Machine-learning estimates, not calculations

Compound & Method & Remark & Work of separation W$_{sep}$ [J/m^2] \\
\hline
P-62m SrAs(10-10) on F-43m LiZnN(110) & ML-r2SCAN+rVV10 & - & 1.22 \\
Fe(110) on a Ta$_{2}$Si(101) substrate & ML-r2SCAN+rVV10 & this method has passed no lab check, and failed one on pairs that react & 4.56 \\
P63/mmc Ti2GaC(10-10) on Cmcm TaB(001) & ML-r2SCAN+rVV10 & - & 3.06 \\
Ta$_{4}$N$_{5}$(001)/ZrSiS(001) & ML-r2SCAN+rVV10 & - & 1.44 \\
Pm-3m YZn(110) on P63mc CdSe(11-20) & ML-r2SCAN+rVV10 & this method failed a lab check: work of separation & 1.75 \\
TaAs(001)/Mo$_{5}$Ge$_{3}$(110) & ML-r2SCAN+rVV10 & - & 4.89 \\
F-43m ZnSe(111)A on P-3m1 SrZn2P2(0001) & ML-r2SCAN+rVV10 & - & 0.88 \\
Ga(111)/Cd(0001) & ML-r2SCAN+rVV10 & - & 1.12 \\
Pnma CoB(210) on P4/mmm FePt(001) & ML-r2SCAN+rVV10 & - & 4.53 \\
KErS$_{2}$(0001)/Al$_{5}$C$_{3}$N(0001) & ML-r2SCAN+rVV10 & - & 0.28 \\
P63/mmc PtSn(10-10) on P3121 Se(10-10) & ML-r2SCAN+rVV10 & this method failed a lab check: work of separation & 0.67 \\
NaTmS$_{2}$(0001)/GaAs(110) & ML-r2SCAN+rVV10 & - & 0.27 \\
P-3m1 ZrTe2(0001) on Pmmn Cu3Sn(100) & ML-r2SCAN+rVV10 & - & 0.57 \\
HoS(100)/NaMgF$_{3}$(101) & ML-r2SCAN+rVV10 & this method failed a lab check: work of separation & 1.16 \\
TiAl(110)/ZrTe$_{3}$(001) & ML-r2SCAN+rVV10 & - & 1.61 \\
HfIr$_{3}$(111)/LaSn$_{3}$(100) & ML-r2SCAN+rVV10 & - & 3.31 \\
PtCoO$_{2}$(11$\bar{2}$0)/Hf$_{2}$Si(001) & ML-r2SCAN+rVV10 & - & 4.87 \\
Ag(111) on RhSi(110) (FeSi structure) & ML-r2SCAN+rVV10 & this method has passed no lab check, and failed one on pairs that react & 2.16 \\
Ir$_{2}$Si(100)/Bi$_{2}$Ir$_{2}$O$_{7}$(110) & ML-r2SCAN+rVV10 & - & 2.66 \\
TiSi(210)/RbTbS$_{2}$(0001) & ML-r2SCAN+rVV10 & this method failed a lab check: work of separation & 0.29 \\
Pb(100)/ScRh$_{3}$(100) & ML-r2SCAN+rVV10 & - & 2.77 \\
Ta(110)/Na$_{3}$As(0001) & ML-r2SCAN+rVV10 & this method failed a lab check: work of separation & 1.17 \\
Y$_{5}$Si$_{3}$(10$\bar{1}$0)/ThSe(100) & ML-r2SCAN+rVV10 & - & 1.55 \\
Ir(001) on Sn-ended Zr2SnC(0001) (211 MAX structure) & ML-r2SCAN+rVV10 & this method has passed no lab check, and failed one on pairs that react & 4.34 \\